Rough figures, taken from calculations and perturbed at random

With approximate HSE, we obtain for Te on As's site next to a vacancy of As in zinc-blende GaAs [F-43m] (remark: the host may rearrange around Te_As–v_As(0); Te_As–v_As can rearrange into a lower defect; v_As can rearrange into a lower defect) a binding energy E_b (> 0 is attractive) for Fermi energy at mid-gap of 0.52 eV.
Calculations on a gallium dopant on a silicon site paired with a scandium dopant on a silicon site in 4H-silicon carbide with approximate HSE yield a binding energy E_b (> 0 is attractive) for neutral pair from neutral constituents of 0.35 eV.
Calculations on the oxygen self-interstitial paired with the oxygen self-interstitial in monoclinic zirconium oxide [P21/c] with approximate HSE yield a (2−/4−) thermodynamic transition level above the valence band edge of 3 eV.
Calculations on O on Se's site next to P on Se's site in 2H-WSe2 [P63/mmc] with approximate HSE yield a (0/−) thermodynamic transition level above the valence band edge of 0.29 eV.
Calculations on S on As's site next to a vacancy of Ga in CuAu-I ordered InGaAs2 [P-4m2] (an ordered alloy) with approximate HSE yield a (−/2−) thermodynamic transition level above the valence band edge of -0.1 eV.
With approximate HSE, we obtain for a germanium dopant on an aluminum site paired with a sulfur dopant on a nitrogen site in wurtzite aluminum nitride a (−/2−) thermodynamic transition level above the valence band edge of 5.55 eV.
Calculations on substitutional phosphorus paired with an interstitial nickel atom in diamond cubic silicon [Fd-3m] with approximate HSE yield a (+/0) thermodynamic transition level above the valence band edge of 1.06 eV.
Calculations on a fluorine dopant on an oxygen site paired with a nitrogen dopant on an oxygen site in α-quartz silicon dioxide with approximate HSE (remark: F_O–N_O(0) has rearranged away from the named sites) yield a (0/2−) thermodynamic transition level above the valence band edge of 7.83 eV.
Calculations on an aluminum dopant on a gallium site paired with the nitrogen self-interstitial in wurtzite gallium(III) nitride [P63mc] with approximate HSE yield a (+/0) thermodynamic transition level above the valence band edge of 2.04 eV.
Calculations on O on N's site next to a vacancy of N in BN [F-43m] with approximate HSE (remark: O_N–v_N can rearrange into a lower defect; v_N can rearrange into a lower defect) yield a binding energy E_b (> 0 is attractive) for Fermi energy at the conduction band edge of 1.45 eV.
Calculations on a fluorine dopant on an oxygen site paired with a nitrogen dopant on an oxygen site in C-type yttrium(III) oxide with approximate HSE yield a (0/2−) thermodynamic transition level above the valence band edge of 5.41 eV.
With approximate HSE, we obtain for a silicon dopant on an indium site paired with an interstitial hydrogen atom in zinc-blende indium(III) phosphide a binding energy E_b (> 0 is attractive) for Fermi energy at the conduction band edge of 0.79 eV.
With approximate HSE, we obtain for a silicon dopant on a hafnium site paired with an interstitial hydrogen atom in ferroelectric orthorhombic hafnium dioxide a binding energy E_b (> 0 is attractive) for Fermi level at the host's own trapped hole's level of 0.04 eV.
With approximate HSE, we obtain for Si on Al's site next to Zr on Al's site in α-Al2O3 [R-3c] a binding energy E_b (> 0 is attractive) for neutral pair from neutral constituents of 2.29 eV.
Calculations on Ge_i migration in zinc-blende aluminum arsenide [F-43m] (net charge 0) with approximate r²SCAN yield a migration energy (E_m) for three-dimensional transport of 0.98 eV.
Calculations on an oxygen dopant on a fluorine site paired with a fluorine-site vacancy in calcium fluoride [Fm-3m] with approximate HSE yield a binding energy E_b (> 0 is attractive) for O_F⁰ + V_F⁺ ⇌ (O_F-V_F)⁺ of 0.52 eV.
Calculations on a strontium dopant on a hafnium site paired with a tungsten dopant on a hafnium site in ordered Hf0.5Zr0.5O2 [Pc] (ordered mixed crystal) with approximate HSE (remark: the host may rearrange around Sr_Hf–W_Hf(+3); the host may rearrange around Sr_Hf(+1)) yield a binding energy E_b (> 0 is attractive) for Sr_Hf⁺ + W_Hf²⁺ ⇌ (Sr_Hf-W_Hf)³⁺ of 0.06 eV.
Calculations on a boron dopant on a germanium site paired with a germanium-site vacancy in zinc-blende Si0.5Ge0.5 [F-43m] (ordered mixed crystal) with approximate HSE (remark: B_Ge–v_Ge(0) can rearrange into a lower defect; v_Ge(0) can rearrange into a lower defect) yield a binding energy E_b (> 0 is attractive) for Fermi energy at the valence band edge of 0.22 eV.
Calculations on S migration by the interstitial mechanism in SrTiO3 [I4/mcm] (tetragonal, charge +2) with approximate r²SCAN yield a migration energy (E_m) for three-dimensional transport of 1.22 eV.
Calculations on an aluminum dopant on a gallium site paired with a magnesium dopant on a gallium site in beta-gallia [C2/m] with approximate HSE yield a (+/0) thermodynamic transition level above the valence band edge of -0.03 eV.
Calculations on F on O's site next to Mg on In's site in bixbyite In2O3 [Ia-3] with approximate HSE yield a binding energy E_b (> 0 is attractive) for F_O⁺ + Mg_In⁰ ⇌ (F_O-Mg_In)⁺ of 0.48 eV.
Calculations on a chlorine dopant on a sulfur site paired with a tungsten-site vacancy in 2H-tungsten disulphide with approximate HSE yield a (0/−) thermodynamic transition level above the valence band edge of -0.14 eV.
With approximate HSE, we obtain for substitutional boron paired with substitutional oxygen in carbon [Fd-3m] a (+/0) thermodynamic transition level above the valence band edge of 1.37 eV.
Calculations on Ni migration by the interstitial mechanism in ZrSiO4 [I41/amd] (zircon-type, charge 0) with approximate r²SCAN yield a migration energy along [0 0 1] of 0.47 eV.